Calculated results with some random noise added

HfO2 (Pca21), carbon atom occupying an oxygen site paired with nitrogen in place of one oxygen atom | approximate HSE06 | transition level below conduction band (-1/-3) 2.33 eV